Task: estimate the ML-DFT (r2SCAN) result for Y3Mg2Zn2Ga2 (C2/m, No. 12).
Answer: cohesive energy 3.16 eV/atom

Task: estimate the ML-DFT (r2SCAN) result for Bi7Cu4Se12 (C2/m, No. 12).
Answer: cohesive energy 3.00 eV/atom

Q: What does ML-r²SCAN+rVV10 give for RbNaZn3S4 (Cm)?
A: The cohesive energy is 3.20 eV/atom.

Q: What does ML-DFT (r2SCAN) give for LiAl2Cu4AgTe4Se4 (C2/c, No. 15)?
A: The cohesive energy is 3.32 eV/atom.